Estimated by a model fitted to DFT

Compound  Theory  Remark  Work of separation [J/m²]
hexagonal MoSe₂(0001) deposited on rhombohedral RbNdSe₂(0001)  ML-predicted r2SCAN+rVV10  -  0.29
cubic Nb(100) deposited on tetragonal Sn(101)  ML-predicted r2SCAN+rVV10  -  3.24
orthorhombic ZrGe(110) deposited on tetragonal CuGaSe₂(110)  ML-predicted r2SCAN+rVV10  this method failed a lab check: work of separation  1.35
Fm-3m Cs2TeCl6(110) on Fm-3m KI(110)  ML-predicted r2SCAN+rVV10  -  0.28
Fe(110) on Ta2O5(111) (B-type pentoxide structure)  ML-predicted r2SCAN+rVV10  this method failed a lab check: a work of adhesion's change between two substrates  1.55
cubic Al(100) deposited on orthorhombic SiSe₂(110)  ML-predicted r2SCAN+rVV10  this method failed a lab check: work of separation  0.26
Pm-3m VIr3(110) on Cmc21 Ge2ON2(110)  ML-predicted r2SCAN+rVV10  this method failed a lab check: work of separation  2.74
hexagonal Ti(101̄1) deposited on orthorhombic Sr₂Ge(100)  ML-predicted r2SCAN+rVV10  this method failed a lab check: work of separation  1.68
I41/amd Sn(110) on Fm-3m NaI(100)  ML-predicted r2SCAN+rVV10  this method failed a lab check: work of separation  0.24
orthorhombic YSi(001) deposited on hexagonal Zr(101̄0)  ML-predicted r2SCAN+rVV10  -  2.88
hexagonal WC(101̄0) deposited on orthorhombic LaInO₃(001)  ML-predicted r2SCAN+rVV10  this method failed a lab check: work of separation  1.69
cubic Ca(111) deposited on cubic Pd(110)  ML-predicted r2SCAN+rVV10  -  3.75
tetragonal Th₂N₂Te(101) deposited on cubic Ge(111)  ML-predicted r2SCAN+rVV10  -  1.19
monoclinic Al₂O₃(100) deposited on tetragonal AgLaOS(001)  ML-predicted r2SCAN+rVV10  -  0.67
cubic LaPd₃(100) deposited on monoclinic Ag₂SiS₃(001)  ML-predicted r2SCAN+rVV10  this method failed a lab check: work of separation  1.52
cubic PrPt₂(111) deposited on monoclinic CaGa₄O₇(100)  ML-predicted r2SCAN+rVV10  this method failed a lab check: work of separation  3.25